Formula  Symmetry  Method  Long-wavelength refractive index
monoclinic BaErSb4S7  C2  ML-r2SCAN+U shifted to the HSE06 gap  3.04
rhombohedral HfV(PO4)3  R3c  ML-r2SCAN shifted to the HSE06 gap  1.96